TiAl-terminated Ti₃AlN(111)–bismuth(0001) interface; ML-r2SCAN+rVV10 (remark: this method failed a lab check); ideal work of separation (W_sep): 1.6 J m⁻²
B-terminated vanadium diboride (0001)–rhodium(111) interface; ML-r2SCAN+rVV10 (remark: this method failed a lab check); ideal work of separation (W_sep): 4.7 J m⁻²
Cu3Au(111) on Y2SiO5(−111) (X2 oxyorthosilicate structure); ML-r2SCAN+rVV10 (remark: this method failed a lab check); ideal work of separation (W_sep): 1.0 J m⁻²
graphite-structured carbon(0001)–magnesium(0001) interface; ML-r2SCAN+rVV10 (remark: this method failed a lab check); ideal work of separation (W_sep): 0.3 J m⁻²
Al-terminated vanadium aluminum carbide (0001)–ruthenium(0001) interface; ML-r2SCAN+rVV10 (remark: this method failed a lab check); ideal work of separation (W_sep): 4.9 J m⁻²
ruthenium diboride (210)–sodium(110) interface; ML-r2SCAN+rVV10 (remark: this method failed a lab check); ideal work of separation (W_sep): 1.7 J m⁻²
ruthenium monosilicide (110)–copper(111) interface; ML-r2SCAN+rVV10 (remark: this method failed a lab check); ideal work of separation (W_sep): 3.3 J m⁻²
Ti-terminated Ti₂AlN(0001)–niobium(110) interface; ML-r2SCAN+rVV10 (remark: this method failed a lab check); ideal work of separation (W_sep): 4.8 J m⁻²
pentatitanium trisilicide (101̄0)–CuPd(110) interface; ML-r2SCAN+rVV10 (remark: this method failed a lab check); ideal work of separation (W_sep): 4.0 J m⁻²
indium tantalate (010)–cadmium(0001) interface; ML-r2SCAN+rVV10 (remark: this method failed a lab check); ideal work of separation (W_sep): 0.8 J m⁻²
strontium oxide (001)–thallium(0001) interface; ML-r2SCAN+rVV10 (remark: this method failed a lab check); ideal work of separation (W_sep): 0.5 J m⁻²
Nb(110) on Ga2O3(010) (β-gallia structure); ML-r2SCAN+rVV10 (remark: this method failed a lab check); ideal work of separation (W_sep): 3.3 J m⁻²
bixbyite-structured indium oxide (110)–Cu₃Au(111) interface; ML-r2SCAN+rVV10 (remark: this method failed a lab check); ideal work of separation (W_sep): 1.5 J m⁻²
antimony trioxide (100)–copper(111) interface; ML-r2SCAN+rVV10 (remark: this method failed a lab check); ideal work of separation (W_sep): 0.5 J m⁻²
Ni(111) on PbWO4(101) (scheelite structure); ML-r2SCAN+rVV10 (remark: this method failed a lab check); ideal work of separation (W_sep): 0.8 J m⁻²
diamond-structured carbon(111)–tungsten(110) interface; ML-r2SCAN+rVV10 (remark: this method failed a lab check); ideal work of separation (W_sep): 3.0 J m⁻²
Al(111) on MoC(10−10) (tungsten carbide structure); ML-r2SCAN+rVV10 (remark: this method failed a lab check); ideal work of separation (W_sep): 3.6 J m⁻²
Ag(111) on MoSi2(001) (molybdenum disilicide structure); ML-r2SCAN+rVV10 (remark: this method failed a lab check); ideal work of separation (W_sep): 2.2 J m⁻²
Ni(001) on CaWO4(112) (scheelite structure); ML-r2SCAN+rVV10 (remark: this method failed a lab check); ideal work of separation (W_sep): 1.0 J m⁻²
Cu3Au(111) on MgF2(101) (rutile structure); ML-r2SCAN+rVV10 (remark: this method failed a lab check); ideal work of separation (W_sep): 0.5 J m⁻²
sodium fluoride (110)–nickel(111) interface; ML-r2SCAN+rVV10 (remark: this method failed a lab check); ideal work of separation (W_sep): 0.6 J m⁻²
hafnium monosilicide (210)–tantalum(110) interface; ML-r2SCAN+rVV10 (remark: this method failed a lab check); ideal work of separation (W_sep): 3.9 J m⁻²
Na(110) on W2C(111) (ζ-Fe2N structure); ML-r2SCAN+rVV10 (remark: this method failed a lab check); ideal work of separation (W_sep): 1.5 J m⁻²
molybdenum monocarbide (101̄1)–copper(001) interface; ML-r2SCAN+rVV10 (remark: this method failed a lab check); ideal work of separation (W_sep): 3.3 J m⁻²